One useful number: Fe$_2$O$_{13}$Se$_2$U$_2$ has an ML-estimated volume per atom of 14.06 Å³.